Estimates, from a fitted model

Columns: ML-estimated electron affinity [eV]; ML-estimated highest phonon frequency [cm⁻¹]
OH<sub>6</sub>NPbCl<sub>3</sub>, 2.60, 2700
Si<sub>3</sub>H<sub>18</sub>C<sub>5</sub>Br<sub>11</sub>N<sub>5</sub>, 2.88, 3000
RhBr<sub>3</sub>, 5.13, 250
Cs<sub>2</sub>Sn, 1.08, 140
Zn<sub>1.8</sub>Sn<sub>0.2</sub>N<sub>2</sub>, 3.86, 730
HoI3O12, 5.34, 900
BaRb<sub>2</sub>S<sub>4</sub>Sn, 2.28, 360
BaBiI<sub>5</sub>, 3.40, 140
BaGdAgS<sub>3</sub>, 2.57, 270
H16OsC9Br3N7, 3.34, 3200
TlInPdSe<sub>4</sub>, 4.49, 250
FB<sub>2</sub>, 2.96, 1500
ordered ZnSe<sub>0.25</sub>S<sub>0.75</sub>, 3.68, 320
Li<sub>0.11</sub>Zn<sub>0.89</sub>Ge<sub>1.1</sub>Ga<sub>0.9</sub>N<sub>3</sub>, 3.65, 800
AgBr<sub>0.99</sub>O<sub>0.01</sub>, 4.41, 97
Ti<sub>0.3</sub>Sn<sub>0.7</sub>O<sub>2</sub>, 5.20, 800
InAs<sub>0.8</sub>N<sub>0.2</sub>, 4.57, 430
CsK<sub>2</sub>As (Fm-3m, #225), 0.92, 120
Cs<sub>2</sub>CdSn<sub>0.6</sub>Si<sub>2.4</sub>Se<sub>8</sub> (P2<sub>1</sub>2<sub>1</sub>2<sub>1</sub>, #19), 2.98, 490
Ga3Ag3Sb4, 4.00, 210
CoH11C4O5I2, 3.35, 3300
Cs<sub>2</sub>NiPtF<sub>8</sub>, 3.72, 590
SnH<sub>6</sub>CBr<sub>2.4</sub>NCl<sub>0.6</sub>, 3.44, 3000
BaLiBiS<sub>3</sub>, 3.07, 360
Fe<sub>2</sub>S<sub>3</sub>, 4.41, 410
LiEu<sub>4</sub>O<sub>3</sub>Br<sub>3</sub>N<sub>6</sub>, 3.94, 1200
K<sub>9</sub>Co<sub>2</sub>Sb<sub>5</sub>, 1.75, 270